Task: estimate the ML-r²SCAN result for PtNiCa$_{2}$N (space group P4/mmm).
Answer: formation enthalpy -0.77 eV atom⁻¹